Machine-learning estimates, not calculations

## fcc lead(110) grown on D022 NbGa3(001)
surrogate r2SCAN+rVV10 results
W_sep: 1.6 J/m^2

## bcc tungsten(110) grown on tetragonal dinickel boride (110)
surrogate r2SCAN+rVV10 results
W_sep: 5.2 J/m^2

## P-6m2 MoP(10-10) on Pm-3n W(100)
surrogate r2SCAN+rVV10 results
W_sep: 4.77 J/m^2

## trirutile zinc antimonate (100) grown on cubic calcium oxide (100)
surrogate r2SCAN+rVV10 results
W_sep: 0.76 J/m^2